Estimates for ideal, clean interfaces

formula & theory & ideal work of separation (W$_{sep}$) [J/m2] \\
\hline
Im-3m V(110) on Pm-3m YPd3(100) & surrogate r2SCAN+rVV10 & 4.45 \\